{"compound": "AlAsTe", "space_group": "No. 62", "method": "ML-r2SCAN+rVV10", "estimated minimum direct band gap [eV]": 1.03}
{"compound": "Hf₂Ag₄Mo₄W₂O₂₃", "space_group": "No. 2", "method": "ML-r2SCAN+U", "spacing between the uppermost valence band and the next one of like spin [eV]": 0.030}
{"compound": "Ba₃NpPu₂O₉", "space_group": "No. 12", "method": "ML-r²SCAN", "minimum phonon thermal conductivity [W/m·K]": 0.829}
{"compound": "TiCoCr", "space_group": "No. 74", "method": "ML-r²SCAN", "calculated density [g/cm³]": 6.84}
{"compound": "ZrCo₂P", "space_group": "No. 225", "method": "ML-r²SCAN", "perceptual lightness L*": 75.1}
{"compound": "CaAg₃O₂", "space_group": "No. 164", "method": "ML-r²SCAN", "V/N [Å³ per atom]": 15.6}
{"compound": "TaB₂ deposited on ZnO(000-1)", "method": "ML-r2SCAN with HSE06 band edges", "remark": "this method failed a lab check", "E_F − E_v at the interface [eV]": 2.55}
{"compound": "Sr₃Mn₂SO₉", "space_group": "No. 12", "method": "ML-HSE", "estimated minimum direct band gap [eV]": 1.78}
{"compound": "MnNbF₆", "space_group": "No. 225", "method": "ML-r2SCAN+U", "ZPE [meV/atom]": 46.4}
{"compound": "CuAgVO₄", "space_group": "No. 1", "system": "at a temperature of 300 K", "method": "ML-r²SCAN", "phonon thermal diffusivity D_ph [mm²/s]": 0.59}
{"compound": "CaAg₂GeSe₃S", "space_group": "No. 1", "method": "ML-r2SCAN+rVV10 and r2SCAN", "largest ω_LO among the polar modes [cm^-1]": 384}
{"compound": "La₄Y₈S₃N₆O₆", "space_group": "No. 1", "method": "ML-r2SCAN+rVV10", "estimated volumetric deformation potential of the energy gap [eV]": 1.79}
{"compound": "La₃₅Np₅Hg₂₁Au₃", "space_group": "No. 115", "method": "ML-r²SCAN", "energy gain of the FM state over the most stable alternative spin configuration [meV per magnetic atom]": -9}
{"compound": "LaTiWO₆", "space_group": "No. 9", "system": "at a temperature of 300 K", "method": "ML-r2SCAN+U", "heat-capacity-weighted anharmonic linewidth (% of frequency)": 2.87}
{"compound": "FeLaAl2Ge", "space_group": "Cmcm", "method": "ML-r²SCAN", "real relative permittivity (n² − k²) at 633 nm": 5.8}
{"compound": "Mg₉Cd₃PdO₁₄", "space_group": "No. 123", "method": "ML-r2SCAN+rVV10", "cohesive energy [eV/atom]": 4.70}
{"compound": "lead disulfide (PbS₂)", "space_group": "No. 140", "method": "ML-r2SCAN+rVV10", "cohesive energy [eV/atom]": 3.42}
{"compound": "Cu₃Au₂Al₈", "space_group": "No. 65", "method": "ML-r²SCAN", "interband imaginary permittivity ε″ at 1 eV": 22.2}
{"compound": "C₈H₁₂CoN₂O₄P", "space_group": "No. 26", "method": "ML-r2SCAN+rVV10 shifted to the HSE06 gap", "direct absorption edge (α = 1 μm⁻¹) [eV]": 4.64}
{"compound": "Pt₃Ga₅Si", "space_group": "No. 15", "method": "ML-r²SCAN", "interband imaginary permittivity ε″ at 5 eV": 6.73}
{"compound": "SrMgAg", "space_group": "No. 62", "method": "ML-r²SCAN", "localized surface plasmon resonance quality factor −ε_1/ε_2 at 633 nm": 1.24}
{"compound": "MgMn₉Co₈Al₁₈", "space_group": "No. 12", "method": "ML-r²SCAN", "energy gain of the FM state over the most stable alternative spin configuration [meV per magnetic atom]": 3}
{"compound": "Mn₈Nb₁₂B₃W₂Au₃", "space_group": "No. 6", "method": "ML-r²SCAN", "ρλ along the worst axis [×10⁻¹⁶ Ω m²]": 49.0}
{"compound": "AlAs₀.₃₇₅P₀.₃₇₅Sb₀.₂₅/In₀.₅₆₂₅Al₀.₁₂₅Ga₀.₃₁₂₅As, (110) orientation, at the in-plane lattice constant of Ge", "method": "ML-HSE06 with spin–orbit coupling", "estimated energy gap of AlAs₀.₃₇₅P₀.₃₇₅Sb₀.₂₅ [eV]": 1.43}